Within ML-r2SCAN meta-GGA, KUO4 (P4/mmm) is found to have an electron effective mass of 8.9 m_e.